Estimates for ideal, clean interfaces

Task: estimate the surrogate r2SCAN+rVV10 result for tungsten disilicide (001) on niobium diarsenide (001).
Answer: work of separation (WoS) 3.64 J m⁻²

Task: estimate the surrogate r2SCAN+rVV10 result for lanthanum niobate (010) on molybdenum diselenide (0001).
Answer: work of separation (WoS) 0.33 J m⁻²

Q: What does surrogate r2SCAN+rVV10 give for chrome carbide (100) on hafnium triselenide (001) (remark: this method failed a lab check: work of separation)?
A: The work of separation (WoS) is 2.45 J m⁻².

Task: estimate the surrogate r2SCAN+rVV10 result for lithium(111) on magnesium dititanate (001) (remark: this method failed a lab check: work of separation).
Answer: work of separation (WoS) 1.91 J m⁻²

Task: estimate the surrogate r2SCAN+rVV10 result for rhodium monotelluride (10-10) on tantalum hemicarbide (01-11).
Answer: work of separation (WoS) 2.16 J m⁻²

Q: What does surrogate r2SCAN+rVV10 give for Ta(110) on MoO2(010) (tugarinovite structure) (remark: this method has passed no lab check, and failed one on pairs that react)?
A: The interfacial cleavage energy is 3.86 J m⁻².

Q: What does surrogate r2SCAN+rVV10 give for hafnium dihydride (101) on manganese(II) fluoride (101) (remark: this method failed a lab check: work of separation)?
A: The work of separation (WoS) is 1.56 J m⁻².

Task: estimate the surrogate r2SCAN+rVV10 result for I4/m Zr5Te4(100) on Fm-3m PaN(100).
Answer: work of separation (WoS) 0.91 J m⁻²

Task: estimate the surrogate r2SCAN+rVV10 result for I-4 Ti3Ge(110) on Pm-3n W(100).
Answer: work of separation (WoS) 5.22 J m⁻²

Task: estimate the surrogate r2SCAN+rVV10 result for tantalum hemicarbide (0001) covered by AgMg(110) (remark: this method has passed no lab check, and failed one on pairs that react).
Answer: interfacial cleavage energy 3.26 J m⁻²

Q: What does surrogate r2SCAN+rVV10 give for lanthanum aluminate (11−20) covered by cobalt(0001) (remark: this method failed a lab check: a work of adhesion's change between two substrates)?
A: The interfacial cleavage energy is 1.36 J m⁻².

Task: estimate the surrogate r2SCAN+rVV10 result for TiRe(111) on Ta5N6(0001).
Answer: work of separation (WoS) 4.19 J m⁻²